Ba6Fe5S2I3O19 (space group P1, No. 1) by ML-DFT-HSE06 → high-frequency dielectric constant ε_∞ 4.00
CsLiBe2Tl2Cl8 (space group P63/mmc, No. 194) by ML-DFT-r2SCAN → high-frequency dielectric constant ε_∞ 3.08
potassium barium vanadium oxide (K2BaV4O12) (space group P4/nbm, No. 125) by ML-DFT-r2SCAN → ion-clamped dielectric constant (r²SCAN) 3.08
Ti(PO4)F (space group Pnma, No. 62) by ML-DFT-HSE06 → high-frequency dielectric constant ε_∞ 3.37
sodium manganese indium oxide (Na3MnIn3O8) (space group P2/m, No. 10) by ML-r2SCAN+U and HSE06 → high-frequency dielectric constant ε_∞ 3.75
HgSiF6 (space group Fm-3m, No. 225) by ML-r2SCAN and r2SCAN+rVV10 → high-frequency dielectric constant ε_∞ 2.12
strontium bismuth copper selenide (SrBiCuSe3) (space group P21/m, No. 11) by ML-DFT-r2SCAN → ion-clamped dielectric constant (r²SCAN) 8.9
indium aluminum telluride (InAlTe3) (space group Cmc21, No. 36) by ML-DFT-r2SCAN → ion-clamped dielectric constant (r²SCAN) 8.7